rhombohedral CaY2ZrO6 (space group R3), Li_Ca defect
functional: ML-r2SCAN with HSE06 band edges
remark: further charges may be stable
transition level above valence band (0/-1): 1.17 eV